Cd2HgSb6Br6 [P-1]; ML-HSE06; predicted band gap 1.55 eV